Estimates from a network trained on simulations for real and hypothetical materials:

We ran ML-r2SCAN on a-Nb$_{28.4}$Zr$_{3.9}$O$_{45.3}$N$_{22.3}$ (remark: a learned potential made the glass) and found that its static relative permittivity is 30.
We ran ML-r2SCAN on orthorhombic Zn$_{4}$BiReO$_{8}$ in Cmmm and found that its electron effective mass m* is 2.5 m0.